Estimated by a model fitted to DFT

aluminium nitride (AlN), pair made of Mn replacing Al and Fe replacing Al (Mn_Al–Fe_Al) by ML-estimated HSE06 -> binding energy (positive if bound) for Fe_Al (q = 0) + Mn_Al (q = +2) → (Fe_Al–Mn_Al) (q = +2) -0.01 eV
beta-Ga2O3 [C2/m], interstitial Ni next to interstitial vanadium (V, which isn't a vacancy) by ML-HSE06 -> binding energy (positive if bound) for Ni_i (q = +1) + vanadium_i (q = +1) → (Ni_i–vanadium_i) (q = +2) 0.09 eV
diamond cubic Si [Fd-3m], P on Si's site next to interstitial Si by ML-predicted HSE06 -> binding energy (positive if bound) for P_Si (q = +1) + Si_i (q = 0) → (P_Si–Si_i) (q = +1) 0.54 eV
cubic scandium sesquioxide, pair made of Lu replacing Sc and Cd replacing Sc (Lu_Sc–Cd_Sc) by ML-estimated HSE06 -> binding energy (positive if bound) for Cd_Sc (q = +1) + Lu_Sc (q = 0) → (Cd_Sc–Lu_Sc) (q = +1) 0.13 eV
ordered Hf0.5Zr0.5O2 [No. 7], pair made of W replacing Hf and Al replacing Hf (W_Hf–Al_Hf), atomically ordered alloy by surrogate HSE06 -> binding energy (positive if bound) for Al_Hf (q = +1) + W_Hf (q = +2) → (Al_Hf–W_Hf) (q = +3) 0.12 eV
wurtzite ZnO [P63mc], Li on Zn's site next to interstitial N by ML-HSE06 -> binding energy (positive if bound) for Li_Zn (q = -1) + N_i (q = +2) → (Li_Zn–N_i) (q = +1) 1.98 eV
m-hafnium(IV) oxide, pair made of Cu at an interstitial site and Al replacing Hf (Cu_i–Al_Hf) by ML-predicted HSE06 -> binding energy (positive if bound) for neutral pair from neutral constituents 5.22 eV
aluminium arsenide (AlAs), pair made of O at an interstitial site and Zn replacing Al (O_i–Zn_Al) by estimated HSE06 -> binding energy (positive if bound) for neutral pair from neutral constituents 0.01 eV
indium gallium zinc oxide (InGaZnO4) [No. 10], pair made of Sb replacing In and P replacing Ga (Sb_In–P_Ga), atomically ordered alloy by ML-predicted HSE06 -> binding energy (positive if bound) for P_Ga (q = +2) + Sb_In (q = +2) → (P_Ga–Sb_In) (q = +4) -1.03 eV
c-boron nitride, pair made of Na replacing B and F replacing N (Na_B–F_N) by surrogate HSE06 -> binding energy (positive if bound) for n-type limit, EF = Ec 2.32 eV
α-aluminum(III) oxide, pair made of Zr replacing Al and Y replacing Al (Zr_Al–Y_Al) by ML-estimated HSE06 -> binding energy (positive if bound) for n-type limit, EF = Ec 0.97 eV
3C-SiC [F-43m], Co on Si's site next to Sr on C's site by surrogate HSE06 -> binding energy (positive if bound) for n-type limit, EF = Ec 0.87 eV